* CdGa3MgP8 (Fmm2): ML-hybrid DFT (HSE06) predicted E_gap 0.48 eV
* Ho3LuO14Pb4 (R-3m): ML-hybrid DFT (HSE06) (remark: 4f levels left out) predicted E_gap 2.29 eV
* C14H22O4 (P21): ML-hybrid DFT (HSE06) predicted E_gap 5.53 eV
* O7Pr3Tl (P212121): ML-hybrid DFT (HSE06) (remark: 4f levels left out) predicted E_gap 2.85 eV
* Br5Cl5H2K6LaY (P42/m): ML-hybrid DFT (HSE06) predicted E_gap 5.30 eV
* F12Fr3K3PRu (C2): ML-hybrid DFT (HSE06) predicted E_gap 2.85 eV
* CsHgSiTe3 (C2/m): ML-hybrid DFT (HSE06) predicted E_gap 1.76 eV
* Nb4O36Sn3Sr3Ta8 (P-1): ML-hybrid DFT (HSE06) predicted E_gap 2.91 eV
* C2H8Cl2CuN4 (C2/c): ML-hybrid DFT (HSE06) predicted E_gap 3.16 eV
* ordered AgI0.5Cl0.5 (I-42d): ML-hybrid DFT (HSE06) predicted E_gap 2.49 eV
* B4DyMo (Pbam): ML-GW (G₀W₀@HSE06) (remark: 4f levels left out) predicted E_gap 0.41 eV
* NaHgF3 (Pnma): ML-DD-RSH-CAM predicted E_gap 6.08 eV